Within ML-r2SCAN+rVV10, PdSSn₈Te₅ (#1) is found to have a reflectance (633 nm) of 61.4 %.